Q: What does ML-HSE06 + SOC give for the Ga0.5625In0.4375As/Ga0.5In0.5As heterojunction, strained to InAs0.5P0.5 (001) (remark: this method failed a lab check)?
A: The conduction band offset of the second layer with respect to the first layer is 0.01 eV.

Q: What does an ML model of a dielectric-dependent hybrid + SOC give for the Sr0.5Pb0.5Ti0.75Ge0.25O3/sodium antimonate heterojunction, strained to Sr0.5Pb0.5Ti0.75Ge0.25O3 (001) (remark: this method failed a lab check)?
A: The valence band offset of the first layer with respect to the second layer is 1.83 eV.

Q: What does ML-r²SCAN+U give for Fe3Ag6SeS2O12 (space group P-1)?
A: The hole effective mass is 5.7 m_0.

Q: What does ML-r²SCAN+rVV10 give for amorphous Bi51Sb9Se40 (at.%) (remark: a learned potential made the glass)?
A: The mass density (ρ) is 6.93 g/cm³.

Task: estimate the ML-r²SCAN result for rhombohedral CaScSnSe3S (space group R3m, rhombohedral).
Answer: estimated energy gap 0.00 eV

Task: estimate the ML-r²SCAN with hybrid band edges result for the amorphous La0.7Ga0.3O1.5/4H-SiC interface (remark: a learned potential made the glass; this method failed a lab check).
Answer: conduction band offset of the insulator with respect to the semiconductor 0.18 eV

Q: What does ML-r²SCAN+rVV10 give for amorphous Pd22B53H25 (at.%, 1.966 g/cm3) (remark: a learned potential made the glass)?
A: The formation energy per atom is 0.08 eV/atom.

Q: What does ML-r²SCAN give for tetragonal Zn4AgPdAu (space group P4_2/mnm, tetragonal)?
A: The Drude plasma frequency is 7.04 eV.

Q: What does ML-r²SCAN give for orthorhombic Be2ZnO3 (space group Imm2, orthorhombic)?
A: The bulk modulus B0 is 196 GPa.

Q: What does ML-r²SCAN+rVV10 give for bilayer Zr2PTe2 (remark: this method failed a lab check)?
A: The work of separation W_sep is 0.361 J/m2.

Q: What does ML-r²SCAN+rVV10 give for the (10-17) surface plane of rhombohedral K2HfReO6 (space group R-3m, rhombohedral)?
A: The vacuum work function is 3.43 eV.

Q: What does ML-r²SCAN+rVV10 with HSE06 band edges give for a hexagonal beryllium oxide (0001)A/hexagonal magnesium telluride (10-10) junction?
A: The valence band offset of the film with respect to the substrate is -3.82 eV.